Estimated by a model fitted to DFT

compound	symmetry	system	method	migration barrier [eV]
Al2O3	C2/m	Cu migration by the interstitial mechanism, θ-phase, charge +2	ML-predicted r²SCAN	0.26
SiC	F-43m	P migration by the interstitial mechanism, 3C, charge +1	ML-r²SCAN	1.89
ZnSe	F-43m	migration of the Lu interstitial, zinc-blende, q = +3	ML-r²SCAN	1.31
AlAs	F-43m	migration of the Zr interstitial, zinc-blende, q = +1	ML-estimated r²SCAN	2.13
Sc$_2$O$_3$	Ia-3	migration of the S$_{O}$–Va$_{O}$ pair, bixbyite, q = +2	estimated r²SCAN	1.9
C	Fd-3m	migration of the Au interstitial, diamond-cubic, q = 0	ML-HSE06	5.12